Learned estimates of DFT results:

We ran ML-r2SCAN on the NbRh–diamond(111) interface and found that its areal energy density of the interface is 3.3 J/m2.
When Br on Se's site in HfSe3 [Cmcm] is calculated with ML-r2SCAN+rVV10 with HSE06 band edges (remark: further charges may be stable), the (1+/0) defect level above the top of the valence band is 0.9 eV.
When amorphous Si66Al19Zr9B6 oxynitride with 39% N is calculated with ML-r2SCAN+rVV10 (remark: a learned potential made the glass), the mass per unit volume is 3.0 g/cm³.
When (ZnO)0.658(Al2O3)0.228(Ga2O3)0.114 glass is calculated with ML-r2SCAN (remark: a learned potential made the glass), the ε(0) is 11.
We ran ML-r2SCAN+rVV10 on amorphous Si50Zn37La13 oxide (remark: a learned potential made the glass) and found that its mass per unit volume is 4.0 g/cm³.
We ran ML-r2SCAN on largely disordered GaMo on amorphous HfO2 with 7 O/nm² between them (remark: a learned potential made the glass) and found that its work of adhesion Wad for rigid separation is 2.7 J/m2.
When AgGa5Te8 [P-42m] is calculated with ML-HSE06 with spin-orbit coupling where it matters, over all directions, the me* is 0.22 m0.
When K2Li2ThS4 [C2/m, No. 12] is calculated with ML-r2SCAN, the clamped-ion dielectric permittivity ε(∞) is 4.1.
When the interface of Al0.9375Ga0.0625As0.3125P0.25Sb0.4375 with AlAsSb (25% Sb), coherently strained to (001)-oriented Si is calculated with ML-HSE06+SOC (remark: this method failed a lab check), the VBM of Al0.9375Ga0.0625As0.3125P0.25Sb0.4375 relative to AlAs0.75Sb0.25 is 0.2 eV.
When interstitial Ti in Ca3Ti2O7 [Pnma] (in the growth that favours it most) is calculated with ML-r2SCAN with HSE06 band edges (remark: further charges may be stable), the midgap formation energy is -2.7 eV.
When Zn5I2O12 [R3, No. 146] is calculated with ML-r2SCAN, quasi-harmonic to first order, the mean linear thermal expansion coefficient at 300 K from r2SCAN is 10 ppm/K.
When a neutral O vacancy in CaNiSi2O6 [C2/c] (O-rich) is calculated with ML-r2SCAN+U, the energy of formation is 5.9 eV.
We ran ML-r2SCAN+rVV10 with HSE06 band edges on interstitial B in Rb3Hf3SiB3S14 [P2] (in the growth that favours it most) (remark: further charges may be stable) and found that its midgap formation energy is 1.9 eV.
When the (010) AgTiF5 surface [Immm, No. 71] (from the bulk band edges) is calculated with ML-HSE06, the VBM depth below vacuum is 7.9 eV.
When Np2C2NaI [P4mm, No. 99] is calculated with ML-r2SCAN, the formation energy from the elements is -0.5 eV atom⁻¹.
When Cs2Np2Cr2F13 [Cc, No. 9] is calculated with ML-HSE06, the clamped-ion dielectric permittivity ε(∞) is 2.5.
We ran ML-r2SCAN+U+rVV10 on Al2TiBr8 [C2/c, No. 15] (remark: without LO-TO splitting) and found that its highest optical phonon frequency at Γ is 448 cm-1.
When V(110) on Na2O(111) (antifluorite structure) is calculated with ML-r2SCAN+rVV10 (remark: this method failed a lab check), the reversible work per unit area to separate the interface into two free surfaces is 0.6 J/m2.
When Li on Sr's site in SrSe [Fm-3m] is calculated with ML-r2SCAN+rVV10 with HSE06 band edges (remark: further charges may be stable), the (1+/0) defect level above the top of the valence band is 0.1 eV.
When the (100) Ba3AlS5 surface [I4/mcm, No. 140] is calculated with ML-r2SCAN, the specific surface energy is 0.4 J/m2.
When BaBiF6 [P42/mcm] is calculated with ML-HSE06, the clamped-ion dielectric permittivity ε(∞) is 2.4.
When LiO(0001) (P63/mmc) with a Ga2Se3(010) (Cc) overlayer is calculated with ML-r2SCAN+rVV10 with HSE06 band edges, the VBM of Ga2Se3 relative to LiO is 0.0 eV.
When Mg6CuIr5O18 [R-3m, No. 166] is calculated with ML-r2SCAN, the bulk elastic modulus is 175 GPa.
We ran ML-r2SCAN on Mg2Rh2Zn [C2/c, No. 15] and found that its unscreened plasma frequency is 3.5 eV.
When BaZr0.75Ti0.25O3/SrSnO3 on SrTiO3(001) is calculated with an ML model of a dielectric-dependent hybrid+SOC (remark: this method failed a lab check), the CBM of SrSnO3 relative to BaZr0.75Ti0.25O3 is -0.3 eV.
When Ca3BiN(110) (Pm-3m) with a RuGe(100) (P213) overlayer is calculated with ML-r2SCAN+rVV10 with HSE06 band edges, the VBM of RuGe relative to Ca3BiN is -0.3 eV.
We ran ML-r2SCAN on RbVCuNiRhS6 [P-1] and found that its valence-band hole effective mass is 3.2 m0.
We ran ML-r2SCAN+rVV10 on the neutral Se vacancy in Al2TeSe4 [P1, No. 1] (Se-rich) and found that its energy of formation is 1.9 eV.
When the (010) RbSbTeSe surface [P1, No. 1] is calculated with ML-r2SCAN, the VBM depth below vacuum is 4.5 eV.
We ran ML-r2SCAN on SrZn2O3 [Imm2, No. 44] (remark: without LO-TO splitting) and found that its highest optical phonon frequency at Γ is 566 cm-1.
When SrLiNb2AsO9 [P-1, No. 2] is calculated with ML-r2SCAN, the valence-band hole effective mass is 7 m0.
When amorphous Al65La19Si16 oxide is calculated with ML-r2SCAN (remark: a learned potential made the glass), the predicted E_gap (incl. tail states) is 4.2 eV.